Machine-learning estimates for real and hypothetical materials.

We ran ML-r²SCAN+rVV10 on Zn0.63Mg0.32Ga0.05O1.025 glass (remark: a learned potential made the glass) and found that its elastic modulus is 98 GPa.

When a F-on-O substitution (F_O) in TeO2 (P4_12_12, no. 92) (at the defect's most favorable μ limit) is calculated with ML-r²SCAN with HSE06 band edges (remark: further charges may be stable), the E_form (E_F at midgap) is 0.4 eV.

We ran ML-r²SCAN+U on Rb5Pu3O12 (P-62m, no. 189) and found that its predicted bandgap energy is 0.9 eV.

We ran ML-r²SCAN+U on Na3Ni2OsO6 (C2/m, no. 12) and found that its conduction-band effective mass is 4 mₑ.

We ran ML-r²SCAN+rVV10 with HSE06 band edges on an orthorhombic P(010)/monoclinic As2Se3(010) junction and found that its barrier height for holes going from P to As2Se3 is 1.1 eV.

When Mg5CdSe6 (P31m, no. 157) is calculated with ML-r²SCAN, without spin-orbit coupling, over all directions, the conduction-band effective mass is 0.22 mₑ.

We ran ML-r²SCAN+rVV10 on R-3m RbTmO2(0001) on I-42d AgInS2(101) (remark: this method failed a lab check) and found that its work of separation is 0.4 J/m2.

When crystalline HfTiC2 on amorphous HfO2 with 2 O/nm² between them is calculated with ML-r2SCAN (remark: a learned potential made the glass), the rigid work of separation is 3.9 J/m2.

We ran ML-r2SCAN on Ta3Nb2Ru (P2_1/m, no. 11) and found that its plasma frequency ω_p is 5.3 eV.

We ran ML-r²SCAN with HSE06 band edges on a vacant vanadium site (Va_V) in YV3O9 (P2_1/m, no. 11) (at the defect's most favorable μ limit) (remark: further charges may be stable) and found that its E_form (E_F at midgap) is 5.5 eV.

We ran ML-r²SCAN+rVV10 with HSE06 band edges on MgGa2O4(001) (spinel type) with a Cd(0001) overlayer and found that its n-type Schottky barrier height is 1.2 eV.

We ran ML-r2SCAN on ThCr2Si2-type CeNi2As2 and found that its plasma frequency ω_p is 3.0 eV.